Estimates for ideal, clean interfaces

ML-estimated r²SCAN+rVV10 run on film of HoTl(110) on zinc(0001) finished: work of separation = 1.65 J/m²